Surrogate-model predictions

Calculations on an O-for-C substitution next to a Cl-for-C substitution (O_{C}–Cl_{C}) in 4H-carborundum with surrogate HSE (remark: shallow levels aren't counted) yield a (2+/+) double donor level below the conduction band of 1.08 eV.

Calculations on a native O interstitial next to an Y-for-Zr substitution (O_{i}–Y_{Zr}) in baddeleyite (zirconium(IV) oxide) with estimated HSE (remark: shallow levels aren't counted) yield a (+/−) transition level below the conduction band of 3.97 eV.

Calculations on a native Sn interstitial next to a Mo-for-Sn substitution (Sn_{i}–Mo_{Sn}) in rutile tin(IV) oxide in P42/mnm, No. 136 with ML-HSE (remark: shallow levels aren't counted) yield a (6+/4+) transition level below the conduction band of 2.2 eV.

With ML-estimated HSE, we obtain for a C interstitial defect next to a Cd-for-Ge substitution (C_{i}–Cd_{Ge}) in α-quartz germanium(IV) oxide (remark: shallow levels aren't counted) a (0/−) acceptor level below the conduction band of 0.83 eV.

With estimated HSE, we obtain for a Zn-for-Ga substitution next to a Ta-for-Ga substitution (Zn_{Ga}–Ta_{Ga}) in beta-gallium sesquioxide (remark: shallow levels aren't counted) a (+/0) donor level below the conduction band of 0.39 eV.

With ML-estimated HSE, we obtain for an Y-for-Al substitution next to an As-for-Al substitution (Y_{Al}–As_{Al}) in w-aluminium nitride (remark: shallow levels aren't counted) a (0/2−) transition level below the conduction band of 0.74 eV.

With surrogate HSE, we obtain for Be on Hf's site next to Sr on Hf's site in HfZrO4 in Pc (an ordered alloy) (remark: shallow levels aren't counted) a (0/−) acceptor level below the conduction band of 4.23 eV.

With ML-HSE, we obtain for Lu on Hf's site next to Ta on Hf's site in HfO2 in Pca21 (remark: shallow levels aren't counted) a (5−/6−) transition level below the conduction band of 0.25 eV.

Calculations on a C-for-Si substitution next to an As-for-O substitution (C_{Si}–As_{O}) in low quartz (silicon(IV) oxide) with estimated HSE (remark: shallow levels aren't counted) yield a (+/0) donor level below the conduction band of 4.41 eV.

Calculations on a Na interstitial defect next to a Cr interstitial defect (Na_{i}–Cr_{i}) in alpha-aluminum(III) oxide in R-3c, No. 167 with ML-predicted HSE (remark: shallow levels aren't counted) yield a (+/0) donor level below the conduction band of 1.28 eV.

With surrogate HSE, we obtain for a native Si interstitial next to an O interstitial defect (Si_{i}–O_{i}) in zinc-blende Si0.5Ge0.5 in F-43m, No. 216 (alloy with ordered site occupancy) (remark: shallow levels aren't counted) a (2+/0) transition level below the conduction band of 0.56 eV.

With ML-HSE, we obtain for an indium divacancy (V_{In}–V_{In}) in InGaZnO4 (indium gallium zinc oxide) in P2/m, No. 10 (alloy with ordered site occupancy) (remark: shallow levels aren't counted) a (−/2−) double acceptor level below the conduction band of 1.54 eV.

Calculations on a Co interstitial defect next to an Al-for-Zn substitution (Co_{i}–Al_{Zn}) in wurtzite zinc monoxide with surrogate HSE (remark: shallow levels aren't counted) yield a (3+/2+) triple donor level below the conduction band of 1.79 eV.

Calculations on a Ti-for-Ga substitution next to an In-for-Ga substitution (Ti_{Ga}–In_{Ga}) in zinc-blende gallium monoarsenide with ML-predicted HSE (remark: shallow levels aren't counted) yield a (+/0) donor level below the conduction band of 0.67 eV.

Calculations on a Mn interstitial defect next to Ag on a lattice site (Mn_{i}–Ag_{C}) in cubic diamond (carbon) with ML-HSE (remark: shallow levels aren't counted) yield a (2+/+) double donor level below the conduction band of 4.76 eV.

Calculations on Hf on In's site next to P on In's site in zinc-blende InP in F-43m with ML-predicted HSE (remark: shallow levels aren't counted) yield a (3+/2+) triple donor level below the conduction band of 0.74 eV.